Surrogate-model predictions

[estimated r2SCAN+rVV10] Fm-3m YH2(111) on P21/m Pt6Si5(001): ideal work of separation (W_sep) = 2.9 J/m^2
[estimated r2SCAN+rVV10] film of NaInSe2(11-20) [R-3m] on ZrO2(101) [P42/nmc]: ideal work of separation (W_sep) = 0.7 J/m^2
[estimated r2SCAN+rVV10] film of PtGe(001) [Pnma] on ThSe(100) [Fm-3m]: ideal work of separation (W_sep) = 1.9 J/m^2
[estimated r2SCAN+rVV10] I41md NbAs(001) on Cmc21 Bi2GeO5(100) (remark: this method failed a lab check: work of separation): ideal work of separation (W_sep) = 3.4 J/m^2